To the reader: each result here is what a machine-learned model estimates the named functional would give, not a calculation or measurement. Some random noise has been added.

Q: What is the surrogate HSE06 binding energy (positive if they attract) (between neutral defects) for a pair made of substitutional bromine on the oxygen site and platinum in an interstitial position in hexagonal lanthanum oxide (#164)? A: about 0.3 eV.
Density functional theory with surrogate r²SCAN puts the interface segregation energy for an extra C atom between lattice sites sitting between the AgZn (relaxed from COD 9008800) film and the Si (111) surface (remark: an idealized interface) at -1.5 eV.
Surrogate r²SCAN predicts the work of separation for an interface holding S at 4.5 atoms per nm² between Ag (001) and SrMoO3 (110) (remark: not checked against measurements) to be 0.89 J/m^2.
Using surrogate HSE06, we find that the association energy for neutral pair from neutral constituents (> 0 is attractive) for the Re-Cu pair (Re_Si–Cu_i) in 4H-silicon carbide is 2.6 eV.
For reference, the surrogate HSE06 binding energy (positive if they attract) (between neutral defects) for Ni on W's site next to Sr on W's site in 2H-WSe2 (P63/mmc) is about 1.0 eV.
This section concerns the interface between Pd (001) and PdCoO2 (01-12) containing 0.44 ML of S (remark: not checked against measurements), whose impurity-modified work of separation in surrogate r²SCAN is 0.8 J/m^2.
Based on surrogate r²SCAN, the dopant segregation energy (best interface site relative to the semiconductor interior, negative if the interface is preferred) for the Sc interstitial at the buried interface of YPb2 (relaxed from COD 1523371)-covered Si (111) (remark: an idealized interface) is estimated at -2.21 eV.
Result for Pb (111) bonded to Ti-terminated Ti5Si3 (10-11) with H at an areal density of 11.5 nm^-2 in between (remark: not checked against measurements), surrogate r²SCAN level, relaxed work of separation (impurity left on the energetically preferred surface): 0.6 J/m^2.
When a single Cr interstitial at the boundary between SiGe (001) and a film of a-Si0.6Ca0.4O1.16N0.29 (remark: an idealized interface; a learned potential made the glass) is treated with surrogate r²SCAN, the segregation energy per atom (most stable interface position minus a position inside the semiconductor) is about -1.1 eV.
For the interstitial-to-cluster binding energy for the Ag interstitial added to the vacancy-dopant cluster Te2V in α-Ge (remark: all defects neutral), the surrogate HSE06 value is 2.69 eV.
This section concerns an interstitial vanadium atom at the interface of SiGe (001) with an overlayer of Y (hcp) (remark: an idealized interface), whose segregation energy per atom (most stable interface position minus a position inside the semiconductor) in surrogate r²SCAN is about -2.2 eV.
Estimated segregation energy (energy change on moving the dopant from inside the semiconductor to its most stable interface site) for a single Al atom replacing Si at an interface site in the Ti5Sn3/Si (001) stack (remark: an idealized interface) (surrogate r²SCAN): about -1.2 eV.
For an interface between Hf and Si (110) containing one Ge atom in place of a host Si atom (remark: an idealized interface), the dopant segregation energy at the surrogate r²SCAN level of theory is 0.3 eV.
